formula, functional, remark, energy of formation [eV/atom]
amorphous 67GeO₂–17BaO–16SiO₂ (mol%), ML-r2SCAN+rVV10, a learned potential made the glass, -2.18
amorphous C₅₃Ba₄₇ (density 1.851 g/cm³), ML-r2SCAN+rVV10, a learned potential made the glass, -0.21
amorphous 44.9Al₂O₃–43.5SiO₂–11.6HfO₂ (mol%), ML-r2SCAN+rVV10, a learned potential made the glass, -3.16
amorphous Sb₁₉Se₆₈S₁₃, ML-r2SCAN+rVV10, a learned potential made the glass, -0.02
amorphous W₆₃Al₂₂Ti₁₅, ML-r²SCAN, a learned potential made the glass, 0.19
amorphous Si₀.₇₈Sr₀.₂₂O₁.₁₀₄N₀.₄₅₁, ML-r2SCAN+rVV10, a learned potential made the glass, -2.47
amorphous Sn39Zn29Ti23Al9 oxide, ML-r2SCAN+rVV10, a learned potential made the glass, -2.23
amorphous In₂₈Sn₈Ag₆₄, ML-r2SCAN+rVV10, a learned potential made the glass, -0.02
amorphous 34.6Al₂O₃–49.6TiO₂–15.8La₂O₃ (mol%), ML-r2SCAN+rVV10, a learned potential made the glass, -3.40
amorphous Zr₀.₆₃La₀.₃₇O₀.₈₇N₀.₆₃, ML-r2SCAN+rVV10, a learned potential made the glass, -2.80
amorphous Si₀.₅₂B₀.₃Al₀.₁₈O₀.₇₀₄N₀.₇₀₄, ML-r2SCAN+rVV10, a learned potential made the glass, -1.88
amorphous 38.3Sc₂O₃–49.6GeO₂–12La₂O₃ (mol%), ML-r2SCAN+rVV10, a learned potential made the glass, -3.08
amorphous Si66Sr14B15Al5 oxide, ML-r2SCAN+rVV10, a learned potential made the glass, -2.98
amorphous 61HfO₂–29SrO–10ZrO₂ (mol%), ML-r2SCAN+rVV10, a learned potential made the glass, -3.64
amorphous 27.4Ta₂O₅–39.5WO₃–33.1ZrO₂ (mol%), ML-r2SCAN+rVV10, a learned potential made the glass, -2.88
amorphous Ga34Se31Zn20P15 oxide, ML-r2SCAN+rVV10, a learned potential made the glass, -1.78